Properties predicted by machine learning (not simulated directly):

1. trigonal CaI2(0001) on top of monoclinic SrBi2O4(100): ML-r²SCAN+rVV10 (remark: this method failed a lab check) work of separation per unit area 0.2 J m-2
2. P-1 Mg2V2O7(001) on I41/a SrMoO4(001): ML-r²SCAN+rVV10 (remark: this method failed a lab check) work of separation per unit area 1.0 J m-2
3. hexagonal WS2(0001) on top of cubic AlSb(110): ML-r²SCAN+rVV10 (remark: this method failed a lab check) work of separation per unit area 0.2 J m-2
4. I41/amd Mg2NF(001) on Pnma Sn2S3(101): ML-r²SCAN+rVV10 (remark: this method failed a lab check) work of separation per unit area 0.4 J m-2